Read every value below as a machine-learned estimate of what the stated method would give, not as a calculation or measurement. Some random noise has been added.

Modelling the Ag(111)/NiSi2(111) boundary decorated with O at a coverage of 0.86 ML (remark: not checked against measurements) with ML-predicted DFT (r2SCAN), one finds that the impurity-modified work of separation is 0.18 J/m².
The relaxed film-substrate work of separation that ML-predicted r²SCAN+rVV10 assigns to the Sr(111)-on-W2B(101) interface carrying O at 10.7 atoms per nm² (remark: this method has passed no lab check, and failed one on pairs that react) is 1.8 J/m².
For a film of Ni(001) on MgO(001) with O at a dose of 7.6e14 cm^-2 at the interface (remark: not checked against measurements), the ML-predicted DFT (r2SCAN) relaxed work of separation is about 0.44 J/m².
For a film of Ru(0001) on corundum-type In2O3(0001) with Cl at 11.5 atoms per nm² at the interface (remark: not checked against measurements), the relaxed interfacial work of separation expected from ML-predicted DFT (r2SCAN) is 0.3 J/m².
We report the ML-predicted DFT (r2SCAN) interfacial work of separation for TiO2-terminated SrTiO3(001) covered first with 5.5e14 atoms/cm² of C and then with NiAl(110) (remark: not checked against measurements) as about 1.0 J/m².
For the Re(0001)/La2SiO5(-101) junction incorporating an amount of Cl equivalent to 3/4 ML (remark: this method failed a lab check: a work of adhesion's change between two substrates), ML-predicted r²SCAN+rVV10 gives the interfacial work of separation (both surfaces relaxed, impurity retained by the one that binds it more strongly) as 0.54 J/m².
Turning to the Pd(001)/IrO2(110) boundary decorated with 8.0e14 H atoms per square centimetre (remark: this method has passed no lab check, and failed one on pairs that react), the ML-predicted r²SCAN+rVV10 relaxed interfacial work of separation amounts to about 1.53 J/m².
The ML-predicted r²SCAN+rVV10 prediction for the relaxed separation energy per unit area of the Ag(111)/TiN(001) stack with 0.36 ML of S between the layers (remark: this method has passed no lab check, and failed one on pairs that react) is 1.67 J/m².
At the ML-predicted r²SCAN+rVV10 level, the work of separation after relaxation for the RuAl(110)/baddeleyite-type ZrO2(111) interface after the addition of 4.0 atoms of N per square nanometre (remark: this method failed a lab check: a work of adhesion's change between two substrates) is about 1.80 J/m².
Note that the ML-predicted DFT (r2SCAN) relaxed adhesion energy (work per area to split the interface, minimized over which surface keeps the impurity) for the Ti(0001)/SnO2(110) interface after the addition of 8.2e14 atoms/cm² of O (remark: not checked against measurements) is about 4.8 J/m².
In ML-predicted DFT (r2SCAN), the interfacial work of separation (both surfaces relaxed, impurity retained by the one that binds it more strongly) associated with Al(111) on V-terminated VB2(0001) with 3.2e14 atoms/cm² of Mn trapped beneath the film (remark: not checked against measurements) is 4.08 J/m².
The ML-predicted DFT (r2SCAN) prediction for the work of separation of the interface between RuAl(110) and ScB2(10-11) containing O at 7.2 atoms per nm² (remark: not checked against measurements) is 0.78 J/m².
Note on La2SiO5(-101) coated with V(110), with C at a dose of 4.1e14 cm^-2 at the boundary (remark: not checked against measurements): impurity-modified work of separation with ML-predicted DFT (r2SCAN) is 1.5 J/m².
The short answer is that the ML-predicted DFT (r2SCAN) work of separation for an interface holding Mg at a dose of 3.2e14 cm^-2 between Bi(0001) and Mo-terminated MoB2(0001) (remark: not checked against measurements) is about 2.1 J/m².
